Estimates for ideal, clean interfaces

According to surrogate r2SCAN+rVV10, a tetragonal Sn(101)/cubic Co2MnSi(110) stack has a work of separation W_sep of 2.28 J m-2.